- monoclinic Cu2ZnSiSe2S2 (C2), fluorine-for-sulfur substitution (F_S): ML-r²SCAN with HSE06 band edges (remark: further charges may be stable) E(0/-) - E_VBM 1.6 eV
- tetragonal Ba4Bi2O (I4mm), nitrogen-for-oxygen substitution (N_O): ML-HSE06 (remark: further charges may be stable) E(0/-) - E_VBM 0.1 eV